Q: What does ML-DFT-r2SCAN give for LuCrGe2 [P21/m]?
A: The bulk modulus is 87 GPa.

Q: What does ML-DFT-r2SCAN give for the (010) surface of Hf15MoW2C16N2 [Pm]?
A: The adsorption energy of OOH by r2SCAN is 2.44 eV.

Q: What does ML-r²SCAN+rVV10 give for Pt(111) on top of MgSiN₂(100) (β-NaFeO2 structure) (remark: this method failed a lab check)?
A: The work of separation is 2.58 J/m².

Task: estimate the ML-r²SCAN+rVV10 result for Se₁₂Si₃₄Te₅₄ glass (remark: a learned potential made the glass).
Answer: density 4.15 g/cm³